- NaCo(SeO4)F·2H2O in P2_1/m: ML-HSE06 hybrid DFT predicted band gap 4.56 eV
- Bi2GeI8 in C2/m: ML-DD-r2SCANH with spin-orbit coupling predicted band gap 2.19 eV
- GaGe4BSb2 in R-3: ML-HSE06 with spin-orbit coupling predicted band gap 0.27 eV
- ordered Cs0.5Na1.5U2MoO10 in P4/nmm: ML-HSE06 hybrid DFT predicted band gap 3.66 eV
- Cu2CdBiTe4 (copper cadmium bismuth telluride) in C2/m: ML-GW (G0W0 from HSE06) predicted band gap 0.28 eV
- Y12Mg3SiTeSe22 in Immm: ML-HSE06 hybrid DFT predicted band gap 1.34 eV
- Ag8H7Cl3N2O3 in P-1: ML-HSE06 hybrid DFT predicted band gap 1.85 eV
- Ge3Se4 in C2/m: ML-HSE06 hybrid DFT predicted band gap 0.00 eV
- Ti4SnC3 (titanium tin carbide) in P6_3/mmc: ML-HSE06 hybrid DFT predicted band gap 0.00 eV
- ordered K0.5Li11.5O17 in Amm2: ML-HSE06 hybrid DFT predicted band gap 3.49 eV
- Na2CeHfAg2O6 in Cm: ML-HSE06 hybrid DFT predicted band gap 3.18 eV
- Mg2Ga2S5 (magnesium gallium sulfide) in P-3m1: ML-HSE06 hybrid DFT predicted band gap 2.30 eV
- BaSi2TePb2CO12 in P-1: ML-HSE06 hybrid DFT predicted band gap 4.64 eV
- CoSb2O6 (cobalt antimonate) in C2/m: ML-HSE06 hybrid DFT predicted band gap 2.69 eV
- ScGeSe3 in P-31m: ML-HSE06 hybrid DFT predicted band gap 1.70 eV
- SrMnAg2Sb2Se2 in P4mm: ML-HSE06 hybrid DFT predicted band gap 0.00 eV
- NaAgCdTe2 (sodium silver cadmium telluride) in I-4m2: ML-G0W0 with spin-orbit coupling predicted band gap 1.33 eV
- Ag2GeWO6 in C222_1: ML-DD-r2SCANH with spin-orbit coupling predicted band gap 3.50 eV
- FeAsP in P2_12_12_1: ML-HSE06 hybrid DFT predicted band gap 1.41 eV
- Ba3Ca2Nb8ZnSe9O12 in P1: ML-G0W0 with spin-orbit coupling predicted band gap 1.22 eV
- Ta4V2Pt3O21 (tantalum vanadium platinum oxide) in P2_1: ML-HSE06+D3 predicted band gap 2.36 eV
- Sm2YNO3 in P-3: ML-GW (G0W0 from r2SCAN) (remark: 4f levels left out) predicted band gap 3.48 eV
- Fr2LiLa2I8Cl in P63: ML-HSE06 hybrid DFT predicted band gap 3.85 eV
- RbYPo2 in P3m1: ML-HSE06 hybrid DFT predicted band gap 1.72 eV
- Cs2Al2Ge3I12Br2 in P1: ML-HSE06 hybrid DFT predicted band gap 2.80 eV
- Cs5(GeN2)3 in Im-3m: ML-HSE06 hybrid DFT predicted band gap 0.00 eV
- Cs2ZrBr4Cl2 in C2/m: ML-HSE06 hybrid DFT predicted band gap 3.92 eV
- As2SiP3 in C2/m: ML-HSE06 hybrid DFT predicted band gap 1.30 eV
- K-Sn-Pt-Au compound K12Sn16PtAu3 in P-1: ML-GW (G0W0 from HSE06) predicted band gap 0.93 eV
- Pb2TiO6 in P42/mnm: ML-HSE06 hybrid DFT predicted band gap 1.92 eV
- Zn12TiSi5O24 in P1: ML-HSE06 hybrid DFT predicted band gap 4.63 eV
- CuTi2S4 (copper titanium sulfide) in Fd-3m: ML-HSE06 hybrid DFT predicted band gap 0.00 eV